This document contains no calculations or measurements, only machine-learned estimates of what each named method would give. Some random noise has been added.

Property: binding energy (neutral pair from neutral constituents, positive = bound); system: the S–Bi complex (S_i–Bi_Cd) in zinc-blende CdTe (F-43m, no. 216); ML-predicted HSE06 value: about 1.5 eV.
For Zn_Si-Ni_i in silicon-I, the complex binding energy for neutral pair from neutral constituents (> 0 is attractive) at the ML-predicted HSE06 level of theory is about 1.5 eV.
In ML-predicted HSE06, the E_bind (isolated defects minus complex) for neutral pair from neutral constituents associated with the Sb–N complex (SbGe–NGe) in diamond-cubic germanium (Fd3̄m, no. 227) is 1.89 eV.
Checked the ML-predicted HSE06 complex binding energy for neutral pair from neutral constituents (positive means attraction) for the (W(C)–Cr(i)) defect complex in diamond (C) and got 4.54 eV.
The ML-predicted HSE06 number for the binding energy Eb (energy released on pairing) for neutral defects of the complex formed by a substitutional sodium impurity at the silicon site and a substitutional copper impurity at the silicon site (Na_Si–Cu_Si) in zinc-blende GeSi (ordered arrangement of the alloy atoms) is 0.9 eV.
System: a Ca substitutional on Ge adjacent to an interstitial Li atom (Ca_Ge–Li_i) in zinc-blende Si0.5Ge0.5 (ordered alloy phase); functional: ML-predicted HSE06; E_b (neutral pair from neutral constituents, positive means attraction): 1.5 eV.
Turning to the N-on-Si substitution at the Al$_2$Hf$_2$O$_7$/Si(100) interface (remark: an idealized interface; a learned potential made the glass), the ML-predicted r²SCAN interface segregation energy amounts to about -1.67 eV.
Density functional theory with ML-predicted r²SCAN puts the relaxed separation work for the TiN(001)/ε-TaN-type TaN(11$\bar{2}$0) interface after the addition of C at a coverage of 1/3 ML (remark: not checked against measurements) at 1.0 J/m².
Using ML-predicted HSE06, we find that the complex binding energy (sum of the two neutral formation energies minus that of the neutral pair) for a single Ru adatom immediately neighbouring an extra N atom on the monolayer in 1L MoS$_2$ is 3.37 eV.
Going by ML-predicted r2SCAN+rVV10, the relaxed separation work for the Au(001)-on-TaB(101) interface carrying 11.4 atoms/nm² of H (remark: this method has passed no lab check, and failed one on pairs that react) should be about 1.5 J/m².
According to ML-predicted r²SCAN, the best-site segregation energy (interface minus semiconductor interior) for the ReSi (relaxed from COD 4124670)/Si(111) interface with Li at an interstitial site (remark: an idealized interface) equals -0.2 eV.
ML-predicted r²SCAN dopant segregation energy (best interface site relative to the semiconductor interior, negative if the interface is preferred) for an extra B atom between lattice sites at the V$_3$Pt/Si(111) interface (remark: an idealized interface): -3.4 eV.
